ML-r2SCAN+rVV10 predicts that Ga3SbAs2 [I-4m2] has a G-modulus of 41.9 GPa.

ML-r2SCAN meta-GGA gives CaNdNi6 [No. 8] a G-modulus of 52 GPa.

ML-r2SCAN+rVV10 predicts that AgNiVO4 [No. 160] has an effective mass of electrons of 3.7 m₀.

ML-r2SCAN with HSE06 band edges predicts that an In atom occupying a Ca lattice site in Ca3HfZr2N6 [No. 12] (under the most favorable growth conditions for the defect) (remark: further charges may be stable) has a defect formation energy with E_F halfway between the VBM and CBM of 0.38 eV.

ML-r2SCAN meta-GGA gives LaCu2InO5 [P21/m] an isotopically pure average lattice thermal conductivity at 300 K (r2SCAN, BTE) of 4.8 W m⁻¹ K⁻¹.

ML-r2SCAN+rVV10 with HSE06 band edges gives the Y2O3(110) (Ia-3)/CaBr2(110) (Pnnm) interface a valence band lineup (Y2O3 measured from CaBr2) of 0.32 eV.

ML-r2SCAN meta-GGA gives the (0001) face of LaCu2Ga [No. 166] a workfunction of 2.27 eV.

ML-r2SCAN+rVV10, without spin-orbit coupling, averaged at 300 K, over all directions predicts that BiCd2O2(AsO4) [Cmc21] has an avg. m_h* of 4.1 m₀.